Machine-learning estimates, not calculations

estimated r²SCAN+rVV10 predicts that the Nb$_{3}$Au(110)/tetragonal HfO$_{2}$(001) interface (remark: this method failed a lab check: work of separation) has a work of separation of 2.69 J/m^2.
estimated r²SCAN+rVV10 gives the BaCO$_{3}$(101)/cubic ZnS(100) interface a work of separation of 0.75 J/m^2.
estimated r²SCAN+rVV10 predicts that the Pd$_{3}$B(110)/Ta(110) interface has a work of separation of 4.3 J/m^2.
estimated r²SCAN+rVV10 predicts that P-4m2 CdZnTe2(100) [zincblende (110)] on I4/mmm K2UO4(001) has a work of separation of 0.25 J/m^2.